SrMgO2 [R-3m] was studied in ML-DFT (r2SCAN), where its optical dielectric constant calculated with r2SCAN equals 3.48. Within ML-hybrid DFT (HSE06), ordered Hf₀.₈₇₅Ti₀.₁₂₅O₂ [#119] is found to have a high-frequency dielectric constant of 4.50. Within ML-hybrid DFT (HSE06), CaSiP₂ [#122] is found to have a high-frequency dielectric constant of 8.2. Mg4P6ON12 [I-43m] was studied in ML-hybrid DFT (HSE06), where its high-frequency dielectric constant equals 3.57. Ti₂BiSb₂AuO₁₂ [#2] was studied in ML-hybrid DFT (HSE06), where its high-frequency dielectric constant equals 5.07. BaZnCl₄ [#52] was studied in ML-DFT (r2SCAN), where its optical dielectric constant calculated with r2SCAN equals 2.87. LiSn(TeO₄)(OH) [#14] was studied in ML-r²SCAN+U and HSE06, where its high-frequency dielectric constant equals 3.56. Dy-BTC (C₉H₃DyO₆) was studied in ML-hybrid DFT (HSE06), where its high-frequency dielectric constant equals 2.99.